Output of a DFT surrogate for materials that may not exist.

According to ML-r2SCAN+rVV10 with HSE06 band edges, the GaN(10−10)–Os(0001) interface has an electron barrier of 1.50 eV. According to ML-r2SCAN+rVV10, a-Si19.8Mg12.7La3.6Ta3.6O48.3N12.1 (remark: a learned potential made the glass) has a density of 3.90 g/cm³. At the ML-r2SCAN level, Al3BiTe5O17 (space group Pmmm) shows a shear modulus of 58 GPa. At the ML-r2SCAN+rVV10 level, amorphous In60Hf27Zn13 oxide (remark: a learned potential made the glass) shows a density of 7.51 g/cm³.